{"formula": "Pmmn Ag3Sn(001)/P4mm PbTiO3(100)", "xc": "ML-r2SCAN+rVV10", "remark": "this method failed a lab check", "work of interfacial separation [J m⁻²]": 0.77}
{"formula": "Na2SnCl5", "sg": "Cm", "xc": "ML-r2SCAN+U", "CBM effective mass [m_e]": 1.79}